monoclinic FeSrP4O12 [C2/c] | ML-HSE06 | predicted band gap: 4.31 eV
InAs/CdS on InAs(110) | ML-HSE06+SOC (remark: this method failed a lab check) | electron barrier from the first layer into the second: 0.27 eV
NiSn(BO3)2 [P2/c] | ML-r2SCAN | electronic permittivity by r2SCAN: 3.63
triclinic SnBa32P20Se3 [P1] | ML-r2SCAN+rVV10 | formation energy: -1.38 eV per atom